InRh5S8 (indium rhodium sulfide) (#216), (110) face
functional: ML-r²SCAN+D4
surface energy per unit area: 0.91 J/m^2

Y3NS3 (100) surface (#62)
functional: ML-DFT (r2SCAN)
surface energy per unit area: 0.61 J/m^2

HfC4O4 (10-1) surface (#2)
functional: ML-r²SCAN+rVV10
surface energy per unit area: 0.40 J/m^2

Li3N (lithium nitride) (#176), (31-40) face
functional: ML-DFT (r2SCAN)
surface energy per unit area: 0.67 J/m^2

CoZnSiO4 (01-12) surface (#146)
functional: ML-DFT (r2SCAN)
surface energy per unit area: 1.00 J/m^2

La-Mg-Ag-Ir compound La2Mg4AgIr (#57), (112) face
functional: ML-DFT (r2SCAN)
surface energy per unit area: 0.94 J/m^2

C38H32As2 (C2), (101) surface
functional: ML-DFT (r2SCAN)
surface energy per unit area: 0.04 J/m^2

Sc14LiNa6Sb7S14 (12-32) surface (#148)
functional: ML-r²SCAN+rVV10
surface energy per unit area: 0.72 J/m^2

PON (100) surface (#14)
functional: ML-r²SCAN+rVV10
surface energy per unit area: 0.44 J/m^2

YMoSi (yttrium molybdenum silicide) (#189), (11-20) face
functional: ML-DFT (r2SCAN)
surface energy per unit area: 1.69 J/m^2

KCu3S2 (potassium copper sulfide) (#227), (100) face
functional: ML-r²SCAN+rVV10
surface energy per unit area: 0.44 J/m^2

Cs5NaCe2O7 (cesium sodium cerium oxide) (#2), (01-1) face
functional: ML-DFT (r2SCAN)
surface energy per unit area: 0.26 J/m^2

Pt-Pd compound PtPd2 (#164), (01-11) face
functional: ML-DFT (r2SCAN)
surface energy per unit area: 1.61 J/m^2

PtNbS6 (P-1), (10-2) surface
functional: ML-DFT (r2SCAN)
surface energy per unit area: 0.12 J/m^2

K6MnS4 (potassium manganese sulfide) (#186), (10-10) face
functional: ML-r²SCAN+rVV10
surface energy per unit area: 0.37 J/m^2

Ti7C (R-3), (02-21) surface
functional: ML-DFT (r2SCAN)
surface energy per unit area: 2.14 J/m^2